Surrogate-model predictions

Se_O–Mg_Ge in tetragonal germanium oxide was studied in ML-predicted HSE, where its complex binding energy ((Mg_Ge-Se_O)••••• formed from Mg_Ge• + Se_O••••, energy released on pairing) equals 4.31 eV.
Within ML-estimated HSE, Be on W's site next to Li on W's site in 2H-WS2 [P63/mmc] is found to have a complex binding energy (Fermi level in the middle of the gap, energy released on pairing) of 0.62 eV.